| formula | space group | system | method | site-exchange energy for two neighboring atoms [eV] |
|---|---|---|---|---|
| CsRbCdSn | P21/m | Sn and Cs on each other's sites, charge: 0 | ML-r2SCAN meta-GGA | 1.98 |
| orthorhombic Mo₃IrZn | Cmmm, no. 65 | (Ir_Mo + Mo_Ir) defect complex, charge: 0 | ML-r2SCAN meta-GGA | 0.82 |